Estimates only: a machine-learned model predicted what each named method would give, and no value below is a calculation or measurement. Some random noise has been added.

We report the estimated DFT-r2SCAN interfacial segregation energy for interstitial nickel at the interface of Ir₂Si on Si(111) (remark: an idealized interface) as -1.8 eV.
The estimated r²SCAN+rVV10 number for the interfacial work of separation of the Ir(111)-on-Na₂O(111) (antifluorite type) interface carrying nitrogen at an areal density of 1.9 nm^-2 (remark: this method failed a lab check: a work of adhesion's change between two substrates) is 0.77 J/m2.
For the interface between Ti(0001) and ScN(001) (rock salt type) containing 4.0 atoms of carbon per square nanometre (remark: not checked against measurements), the work of separation (relaxed, with the impurity staying on whichever surface gives the lower energy) expected from estimated DFT-r2SCAN is 2.97 J/m2.
The estimated DFT-r2SCAN prediction for the segregation energy (negative when the best interface site is more stable than a site inside the semiconductor) of the WSi₂ (MoSi2 type)/Ge(110) heterointerface hosting sulfur at a site normally held by Ge (remark: an idealized interface) is about -2.58 eV.
For reference, the estimated DFT-HSE06 pair binding energy for neutral pair from neutral constituents (> 0 is attractive) for a complex of Si at the S position and Ag at the Zn position in zinc-blende SZn is 1.5 eV.
In estimated DFT-r2SCAN, the interface segregation energy (lowest-energy interface site minus semiconductor bulk site) associated with gallium on the Si sublattice at the buried interface of PtGa₂ (fluorite type)-covered Si(111) (remark: an idealized interface) is about -1.4 eV.
The work of separation (relaxed, with the impurity staying on whichever surface gives the lower energy) that estimated DFT-r2SCAN assigns to the Sn(100)/NbO(110) (niobium monoxide type) boundary decorated with fluorine at 2/3 monolayer coverage (remark: not checked against measurements) is 0.1 J/m2.
Here the binding energy of the complex (neutral pair from neutral constituents, positive means attraction) for Br on Te's site next to Sb on Te's site in ZnTe (F-43m) is given by estimated DFT-HSE06 as 1.8 eV.
We report the estimated DFT-r2SCAN segregation energy (final minus initial energy as the dopant leaves the semiconductor interior for the best interface site) for a single zinc atom replacing Si located at the Si(001)/W boundary (remark: an idealized interface) as about -1.6 eV.
For substitutional ruthenium complexed with the chlorine interstitial in diamond cubic Si (No. 227), estimated DFT-HSE06 gives the association energy (neutral pair from neutral constituents, > 0 is attractive) as about 0.3 eV.
We report the estimated DFT-HSE06 complex binding energy for neutral defects (positive = bound) for a defect pair of interstitial Mo and a substitutional Ru impurity at the B site in h-BN as 2.0 eV.
The estimated DFT-HSE06 functional places the complex binding energy (neutral pair from neutral constituents, positive means attraction) for the Au_Ge–Pd_i pair in Ge at about 1.1 eV.
Within estimated DFT-r2SCAN, the energy of segregation (dopant at the optimal interface site minus dopant in the semiconductor) for interstitial chromium at the junction of ErGa₃ and Ge(001) (remark: an idealized interface) comes to -2.62 eV.
Method: estimated r²SCAN+rVV10; property: impurity-modified work of separation; structure: the Ni(111)/ZnAl₂O₄(001) (spinel type) junction incorporating 3.1e14 atoms/cm² of hydrogen (remark: this method failed a lab check: a work of adhesion's change between two substrates); value: 1.48 J/m2.
Question: For a defect pair of an interstitial Co atom and substitutional N on the O site in hexagonal lanthanum(III) oxide (No. 164), what is the complex binding energy for neutral pair from neutral constituents (positive means attraction) in estimated DFT-HSE06? Answer: about 3.6 eV.
The interstitial-to-cluster binding energy obtained with estimated DFT-HSE06 for the F_i defect added to a complex of one vacancy and one Sb on adjoining lattice sites in diamond cubic Si (Fd-3m) (remark: all defects neutral) is 2.5 eV.
For Ni(111)/SnO₂(100) (rutile type) with 4.1e14 chlorine atoms per square centimetre between film and substrate (remark: not checked against measurements), the estimated DFT-r2SCAN impurity-modified work of separation is about 0.30 J/m2.
For a single sulfur atom replacing Ge at the interface of Ge(001) with an overlayer of RhSi (remark: an idealized interface), the energy of segregation (dopant at the optimal interface site minus dopant in the semiconductor) expected from estimated DFT-r2SCAN is -2.8 eV.
